Approximate values from a learned model (not first-principles results)

Rh(001)/Mo-terminated MoC(0001) (tungsten carbide type) stack | ML-r2SCAN+rVV10 (remark: this method failed a lab check) | effective work of adhesion min(W_sep, 2γ_metal): 5.9 J m⁻²
C16H12Cl2PbN4O2 (P-1, no. 2) | ML-r2SCAN+rVV10 shifted to the HSE06 gap | constringence: 13.1